Rough figures, taken from calculations and perturbed at random

[approximate hybrid DFT (HSE06)] diamond cubic Si, complex formed by a lattice vacancy and substitutional Au (remark: the host may rearrange around v_Si(-2)): binding energy (positive if they attract) (Fermi level at the conduction band's bottom) = 2.96 eV
[approximate hybrid DFT (HSE06)] zinc-blende InP, complex formed by a P-site vacancy and N replacing P: binding energy (positive if they attract) (N_P(0) + v_P(+3) → N_P–v_P(+3)) = 0.61 eV
[approximate hybrid DFT (HSE06)] cubic In₂O₃, complex formed by Ti replacing In and C replacing O (remark: C_O–Ti_In(+7) has rearranged away from the named sites; the host may rearrange around C_O–Ti_In(+7); C_O–Ti_In(+7) may not be converged; C_O(+6) may not be converged): binding energy (positive if they attract) (C_O(+6) + Ti_In(+1) → C_O–Ti_In(+7)) = -1.09 eV
[approximate hybrid DFT (HSE06)] alpha-Al₂O₃, complex formed by an O self-interstitial and Y replacing Al: binding energy (positive if they attract) (Y_Al(+1) + O_i(+1) → Y_Al–O_i(+2)) = 0.49 eV
[approximate hybrid DFT (HSE06)] monoclinic HfO2 (P21/c), N on O's site next to interstitial Cu (remark: N_O–Cu_i(+5) may not be converged; the host may rearrange around N_O(+3)): binding energy (positive if they attract) (N_O(+3) + Cu_i(+2) → N_O–Cu_i(+5)) = -1.13 eV
[approximate hybrid DFT (HSE06)] α-quartz SiO₂ (P3₂21), complex formed by an O-site vacancy and Sn replacing Si: binding energy (positive if they attract) (Sn_Si(0) + v_O(0) → Sn_Si–v_O(0)) = 2.03 eV
[approximate hybrid DFT (HSE06)] 3C-SiC, complex formed by N replacing C and Al replacing Si (remark: Al_Si(0) may not be converged): binding energy (positive if they attract) (between neutral defects) = 3.05 eV
[approximate hybrid DFT (HSE06)] monoclinic Ga₂O₃, complex formed by Ti replacing Ga and Be replacing Ga (remark: the host may rearrange around Be_Ga–Ti_Ga(+2)): binding energy (positive if they attract) (Be_Ga(+1) + Ti_Ga(+1) → Be_Ga–Ti_Ga(+2)) = -0.21 eV
[approximate hybrid DFT (HSE06)] baddeleyite (ZrO₂), complex formed by an O self-interstitial and Cl replacing O (remark: Cl_O–O_i(0) has rearranged away from the named sites): binding energy (positive if they attract) (between neutral defects) = 2.08 eV